- CrVO4 (space group Pmn21), at 300 K: ML-r²SCAN+U isotopically pure κph 15.6 W/(m·K)
- LaBiO3 (space group Pnma): ML-r²SCAN ε(0) 27.9
- Zr2SiN (space group Cmmm): ML-GGA-PBEsol intrinsic resistivity at 300 K 26.6 μΩ·cm
- Ta5Tl2Te2 (space group I4/mmm): ML-r²SCAN, quasi-harmonic to first order αV/3 at room temperature (r2SCAN) 13.1 ppm/K
- SiO2 (001) [P41212]/Co2FeAl (100), lattice match 2: ML-r²SCAN+rVV10 (remark: this method failed a lab check) work of separation 2.61 J m-2
- CsRb2Ho3Hg3Se9 (space group P-1), (011) slab: ML-r²SCAN (remark: 4f levels left out) ionization energy 4.77 eV
- Pm-3m Cu3Au(100) on F-43m GaP(100): ML-r²SCAN+rVV10 with HSE06 band edges (remark: this method failed a lab check) Ec − EF at the interface 1.52 eV
- La3PtAu3 (space group C2/m), (010) slab: ML-r²SCAN HCOO adsorption energy using the regularized-restored SCAN (r²SCAN) functional -3.56 eV
- PbY4Ti3O14 (space group R-3m): ML-r²SCAN bulk modulus 185 GPa
- K2Na2BeP2 (space group R-3m), Na(K) center: ML-DD-RSH-CAM (remark: further charges may be stable) (+1/0) defect level above the top of the valence band 0.45 eV
- Cs2MnO2 (space group P-1): ML-r²SCAN+rVV10 predicted band gap 1.38 eV
- YLuO3/Sr0.5Pb0.5SnO3 on KNbO3(001): an ML model of a dielectric-dependent hybrid with spin–orbit coupling (remark: this method failed a lab check) valence band offset (first layer relative to the second layer) 0.01 eV
- ZnSi7AsP (space group R3m): ML-r²SCAN+rVV10 modulus of elasticity in shear 55 GPa
- La2AlGaO6 (space group P21/c), at 300 K: ML-r²SCAN+U isotopically pure κph 5.3 W/(m·K)
- K3Sb (10-10)/AlInAs2 (100) [zincblende (110)] heterostructure: ML-r²SCAN+rVV10 with HSE06 band edges valence band offset (film relative to the substrate) 0.74 eV
- BAs (001)/Zr2Co interface: ML-r²SCAN interfacial energy σ -0.13 J m-2